Estimates, from a fitted model

Columns: ML-estimated band gap [eV]; ML-estimated formation enthalpy [eV/atom]
Ce3FeMnS7 = 1.3, -1.9
K2Si2Sn0.99Pb0.01S6 = 2.7, -1.0
BaCr4Co2PbSe11 = 0.51, -0.78
Na3Mo0.3W0.7ClO4 = 4.6, -2.2
InNaSe4Sr2 = 2.7, -1.6
Tb2Se1.5S1.5 = 2.1, -2.3
AlB3P4 = 2.1, -0.52
barium pyroarsenate (Ba2As2O7) = 4.8, -2.4